Estimated by a model fitted to DFT

Task: estimate the ML-r2SCAN+rVV10 result for a tetragonal Y$_{2}$BiO$_{2}$(101)/trigonal Nd$_{2}$O$_{3}$(0001) junction (remark: this method failed a lab check: work of separation).
Answer: ideal work of separation 1.34 J m-2